Surrogate-model predictions

compound & space group & case & theory & result \\
\hline
zinc-blende GaP & F-43m & Cd on Ga's site next to interstitial Cr & estimated HSE06 hybrid DFT & binding energy Eb (energy released on pairing) for Fermi energy at mid-gap 0.63 eV \\
monoclinic hafnium oxide & P21/c & Fe–Zr complex (Fe_Hf–Zr_Hf) & surrogate HSE06 hybrid DFT & binding energy Eb (energy released on pairing) for (Fe_Hf-Zr_Hf)^1- from Fe_Hf^1- + Zr_Hf^0 0 eV \\
zinc-blende GaAs & F-43m & As on Ga's site next to W on Ga's site & ML-HSE06 hybrid DFT & binding energy Eb (energy released on pairing) for (As_Ga-W_Ga)^0 from As_Ga^0 + W_Ga^0 0.39 eV \\
AlN (aluminum nitride) & - & H–Mn complex (H_i–Mn_i) & surrogate HSE06 hybrid DFT & binding energy Eb (energy released on pairing) for Fermi energy at mid-gap 0.9 eV \\